Machine-learning estimates, not calculations

ML-estimated HSE06 predicts that a nearest-neighbor pair of a La_Zr substitution and Cu substituting for Zr in monoclinic ZrO2 (remark: shallow levels aren't counted) has a E(+1/0) − E_VBM of 0.43 eV.
ML-HSE06 gives the first-neighbour pair formed by one Hf atom in place of a host Zn atom and Si on the Zn sublattice in B4 ZnO a binding energy with pair and constituents neutral of -1.28 eV.
ML-estimated HSE06 predicts that B occupying one Hf site directly beside substitutional Cu on the Hf site in ferroelectric orthorhombic HfO2 (remark: shallow levels aren't counted) has a transition level above valence band (+2/+1) of 0.57 eV.
ML-predicted r2SCAN gives W migration by the interstitial mechanism in GaN (P63mc) (wurtzite, charge 0) a migration energy of 1.43 eV.
surrogate HSE06 gives a vacant Si site and a single Cr interstitial side by side in β-Si3N4 a binding energy at E_F = the conduction band's bottom of 1.77 eV.
ML-predicted HSE06 predicts that the first-neighbour pair formed by the Sc_Al substitutional defect and Be at a site normally held by Al in rhombohedral LaAlO3 (R-3c) (remark: shallow levels aren't counted) has an energy of the +2/+1 transition above the valence band top of 0.31 eV.
ML-predicted HSE06 gives the C_Ge-Mo_Ge pair in germanium (remark: shallow levels aren't counted) a position of the +1/0 level above the VBM of 0.23 eV.
estimated r2SCAN predicts that B on interstitial sites [-1] in bixbyite Y2O3 has a migration barrier of 1.54 eV.